Surrogate-model predictions

We ran ML-estimated r2SCAN+rVV10 on face-centered cubic Au(111) deposited on CuAu-type NbIr(100) and found that its ideal work of separation is 3.68 J m-2.
When hexagonal Re(0001) deposited on cubic CaSe(100) is calculated with ML-estimated r2SCAN+rVV10 (remark: this method failed a lab check: work of separation), the ideal work of separation is 1.26 J m-2.
We ran ML-estimated r2SCAN+rVV10 on tetragonal Mo2B(101) deposited on tetragonal GeO2(100) (remark: this method failed a lab check: work of separation) and found that its ideal work of separation is 2.48 J m-2.
We ran ML-estimated r2SCAN+rVV10 on cubic TmAu(111) deposited on orthorhombic Cu3Sn(100) and found that its ideal work of separation is 2.37 J m-2.
We ran ML-estimated r2SCAN+rVV10 on orthorhombic V2B3(010) deposited on hexagonal Nb2GaC(0001) and found that its ideal work of separation is 4.84 J m-2.
We ran ML-estimated r2SCAN+rVV10 on Fm-3m Au(100) on Pnma NiGe(001) and found that its ideal work of separation is 2.38 J m-2.
We ran ML-estimated r2SCAN+rVV10 on face-centered cubic Al(111) deposited on cubic YH2(111) and found that its ideal work of separation is 1.46 J m-2.
We ran ML-estimated r2SCAN+rVV10 on the MoN(0001) (δ-MoN structure)–Ti(0001) interface (remark: this method has passed no lab check, and failed one on pairs that react) and found that its ideal work of separation is 5.88 J m-2.
When P4/mbm Ta3B2(111) on I4/mcm TlInTe2(110) is calculated with ML-estimated r2SCAN+rVV10 (remark: this method failed a lab check: work of separation), the ideal work of separation is 2.49 J m-2.
We ran ML-estimated r2SCAN+rVV10 on hexagonal MoC(11-20) deposited on cubic C(100) (remark: this method failed a lab check: work of separation) and found that its ideal work of separation is 4.86 J m-2.
When tetragonal TiAl3(001) deposited on orthorhombic CoB(110) is calculated with ML-estimated r2SCAN+rVV10, the ideal work of separation is 4.34 J m-2.
When I4/m CsAgO(110) on C2/m As2Te3(001) is calculated with ML-estimated r2SCAN+rVV10, the ideal work of separation is 0.35 J m-2.
When P63/mmc Re(10-10) on P63mc GaN(11-20) is calculated with ML-estimated r2SCAN+rVV10 (remark: this method failed a lab check: work of separation), the ideal work of separation is 2.82 J m-2.
When Cmcm HfGe2(010) on Pm-3m TbMg(100) is calculated with ML-estimated r2SCAN+rVV10, the ideal work of separation is 3.24 J m-2.
When cubic K2Pt(111) deposited on cubic Li2Te(111) is calculated with ML-estimated r2SCAN+rVV10, the ideal work of separation is 0.44 J m-2.
We ran ML-estimated r2SCAN+rVV10 on ε-ZnO2H2(101) deposited on orthorhombic BaBr2(100) and found that its ideal work of separation is 0.76 J m-2.
When the Al-terminated Ti3AlC2(0001) (312 MAX structure)–Ti(0001) interface is calculated with ML-estimated r2SCAN+rVV10 (remark: this method has passed no lab check, and failed one on pairs that react), the ideal work of separation is 3.73 J m-2.
We ran ML-estimated r2SCAN+rVV10 on rhombohedral TlBiS2(10-14) deposited on cubic CsF(110) and found that its ideal work of separation is 0.43 J m-2.
We ran ML-estimated r2SCAN+rVV10 on F-43m AlP(110) on P21/c LaTaO4(100) and found that its ideal work of separation is 1.35 J m-2.
When D0a Cu3Al(100) deposited on cubic TiRu(111) is calculated with ML-estimated r2SCAN+rVV10, the ideal work of separation is 3.84 J m-2.
We ran ML-estimated r2SCAN+rVV10 on hexagonal Pd2Ge(11-21) deposited on C54 RuAl2(111) (remark: this method failed a lab check: work of separation) and found that its ideal work of separation is 2.9 J m-2.
When NaCl-type InTe(110) deposited on cubic MgRh2O4(110) is calculated with ML-estimated r2SCAN+rVV10 (remark: this method failed a lab check: work of separation), the ideal work of separation is 2.35 J m-2.
We ran ML-estimated r2SCAN+rVV10 on orthorhombic Ge2ON2(110) deposited on B1 KF(100) and found that its ideal work of separation is 1.06 J m-2.
We ran ML-estimated r2SCAN+rVV10 on cubic BaTe(100) deposited on tetragonal BaSrTi2O6(110) [perovskite (100)] and found that its ideal work of separation is 0.65 J m-2.
We ran ML-estimated r2SCAN+rVV10 on hexagonal Cd(0001) deposited on MgCu2-type YPt2(110) and found that its ideal work of separation is 2.34 J m-2.
We ran ML-estimated r2SCAN+rVV10 on hexagonal Pd2Ge(10-10) deposited on SiC(110) [F-43m] (remark: this method failed a lab check: work of separation) and found that its ideal work of separation is 2.71 J m-2.
We ran ML-estimated r2SCAN+rVV10 on P4/mmm TiAl(110) on Pnnm PtO2(100) (remark: this method failed a lab check: work of separation) and found that its ideal work of separation is 5.41 J m-2.
We ran ML-estimated r2SCAN+rVV10 on tetragonal NbAs(001) deposited on orthorhombic YSi(111) and found that its ideal work of separation is 3.39 J m-2.
We ran ML-estimated r2SCAN+rVV10 on orthorhombic In4Se3(010) deposited on tetragonal BaWO4(001) and found that its ideal work of separation is 0.24 J m-2.
When Cmcm ScGe(010) on C2/c Bi2Se3O10(100) is calculated with ML-estimated r2SCAN+rVV10 (remark: this method failed a lab check: work of separation), the ideal work of separation is 2.3 J m-2.
When cubic PtAl(100) deposited on hexagonal Tc(10-11) is calculated with ML-estimated r2SCAN+rVV10, the ideal work of separation is 4.08 J m-2.
We ran ML-estimated r2SCAN+rVV10 on Au(111) on CoSi2(110) (fluorite structure) (remark: this method has passed no lab check, and failed one on pairs that react) and found that its ideal work of separation is 2.52 J m-2.